Within ML-r2SCAN+rVV10, amorphous Si35Al27Zn24B14 oxide (remark: a learned potential made the glass) is found to have a density of 3.03 g/cm³.